# Values estimated by a neural network for known or invented materials

With ML-DFT-r2SCAN, we obtain for CaSrScAg (F-43m, cubic) a volume-normalized absorption cross section of a small nanosphere in water (400–700 nm) of 41 μm²/μm³.
With ML-DFT-r2SCAN, we obtain for Sr2PdPt4Ge3 (P-4m2, tetragonal) a volume-normalized absorption cross section of a small nanosphere in water (400–700 nm) of 23 μm²/μm³.
Calculations on Hf6AuSb2 (P-62m) with ML-DFT-r2SCAN yield a volume-normalized absorption cross section of a small nanosphere in water (400–700 nm) of 15 μm²/μm³.
With ML-DFT-r2SCAN, we obtain for AlV2Ga4Co3Ni3 (Imma, orthorhombic) a volume-normalized absorption cross section of a small nanosphere in water (400–700 nm) of 13 μm²/μm³.
Calculations on TiNb4C4 (I4/m, tetragonal) with ML-DFT-r2SCAN yield a volume-normalized absorption cross section of a small nanosphere in water (400–700 nm) of 14 μm²/μm³.
Calculations on ScCo2RuC (P4/mmm) with ML-DFT-r2SCAN yield a volume-normalized absorption cross section of a small nanosphere in water (400–700 nm) of 11 μm²/μm³.
Calculations on Mn2CrSi (Fm-3m) with ML-DFT-r2SCAN yield a volume-normalized absorption cross section of a small nanosphere in water (400–700 nm) of 12 μm²/μm³.
With ML-DFT-r2SCAN, we obtain for SrNb2Co2 (C2/m, monoclinic) a volume-normalized absorption cross section of a small nanosphere in water (400–700 nm) of 12 μm²/μm³.
Calculations on Sc2Ga3In3 (Pm, monoclinic) with ML-DFT-r2SCAN yield a volume-normalized absorption cross section of a small nanosphere in water (400–700 nm) of 11 μm²/μm³.
With ML-DFT-r2SCAN, we obtain for Y3SbPtSe4 (P31m, trigonal) a volume-normalized absorption cross section of a small nanosphere in water (400–700 nm) of 10 μm²/μm³.
With ML-DFT-r2SCAN, we obtain for La2GaSi2 (Cmmm, orthorhombic) a volume-normalized absorption cross section of a small nanosphere in water (400–700 nm) of 15 μm²/μm³.
Calculations on Ba6Sr3Ca8VAg2 (Cm) with ML-DFT-r2SCAN yield a volume-normalized absorption cross section of a small nanosphere in water (400–700 nm) of 53 μm²/μm³.
Calculations on Ni4PbAs (Pnma) with ML-DFT-r2SCAN yield a volume-normalized absorption cross section of a small nanosphere in water (400–700 nm) of 17 μm²/μm³.
With ML-r²SCAN+rVV10, we obtain for NiIr2S4 (Fd-3m, cubic) a volume-normalized absorption cross section of a small nanosphere in water (400–700 nm) of 13 μm²/μm³.
Calculations on TaNiRuPt (I-4m2) with ML-DFT-r2SCAN yield a volume-normalized absorption cross section of a small nanosphere in water (400–700 nm) of 8.0 μm²/μm³.
Calculations on C2Pt3AuGa4 (P-4m2, tetragonal) with ML-DFT-r2SCAN yield a volume-normalized absorption cross section of a small nanosphere in water (400–700 nm) of 17 μm²/μm³.
Calculations on PtAg6Zn5 (Immm, orthorhombic) with ML-DFT-r2SCAN yield a volume-normalized absorption cross section of a small nanosphere in water (400–700 nm) of 24 μm²/μm³.
With ML-DFT-r2SCAN, we obtain for Sc4SnGe2 (I-42d) a volume-normalized absorption cross section of a small nanosphere in water (400–700 nm) of 15 μm²/μm³.
With ML-DFT-r2SCAN, we obtain for YRh3Ga2 (P6/mmm) a volume-normalized absorption cross section of a small nanosphere in water (400–700 nm) of 20 μm²/μm³.
With ML-DFT-r2SCAN, we obtain for Ga7O (Fm-3m, cubic) a volume-normalized absorption cross section of a small nanosphere in water (400–700 nm) of 4.6 μm²/μm³.
With ML-DFT-r2SCAN, we obtain for V5Cr4Ga (P4/mmm, tetragonal) a volume-normalized absorption cross section of a small nanosphere in water (400–700 nm) of 7.4 μm²/μm³.
With ML-DFT-r2SCAN, we obtain for BaTaAl13InRh2 (R-3m, rhombohedral) a volume-normalized absorption cross section of a small nanosphere in water (400–700 nm) of 11 μm²/μm³.
Calculations on CaPdPtAl (F-43m) with ML-DFT-r2SCAN yield a volume-normalized absorption cross section of a small nanosphere in water (400–700 nm) of 34 μm²/μm³.
With ML-DFT-r2SCAN, we obtain for CuPd2O4 (Fd-3m, cubic) a volume-normalized absorption cross section of a small nanosphere in water (400–700 nm) of 20 μm²/μm³.
Calculations on La5Cu4Ge (P4/mmm, tetragonal) with ML-DFT-r2SCAN yield a volume-normalized absorption cross section of a small nanosphere in water (400–700 nm) of 20 μm²/μm³.
Calculations on Y2Zn2Ni2SbAs (Ibam, orthorhombic) with ML-DFT-r2SCAN yield a volume-normalized absorption cross section of a small nanosphere in water (400–700 nm) of 16 μm²/μm³.
Calculations on Ag8H6Br2I3S6 (Cmcm) with ML-r²SCAN+rVV10 yield a volume-normalized absorption cross section of a small nanosphere in water (400–700 nm) of 4.7 μm²/μm³.
With ML-DFT-r2SCAN, we obtain for La2ScMg3Zr4 (P-4m2) a volume-normalized absorption cross section of a small nanosphere in water (400–700 nm) of 17 μm²/μm³.
With ML-DFT-r2SCAN, we obtain for Nb3Ag2Pd (P4/mmm) a volume-normalized absorption cross section of a small nanosphere in water (400–700 nm) of 16 μm²/μm³.
With ML-DFT-r2SCAN, we obtain for LaAu2PdB (Imma, orthorhombic) a volume-normalized absorption cross section of a small nanosphere in water (400–700 nm) of 21 μm²/μm³.
Calculations on CPt7Zr2 (I4/mmm, tetragonal) with ML-DFT-r2SCAN yield a volume-normalized absorption cross section of a small nanosphere in water (400–700 nm) of 8.5 μm²/μm³.
With ML-DFT-r2SCAN, we obtain for CeNb2B2 (Fddd, orthorhombic) a volume-normalized absorption cross section of a small nanosphere in water (400–700 nm) of 13 μm²/μm³.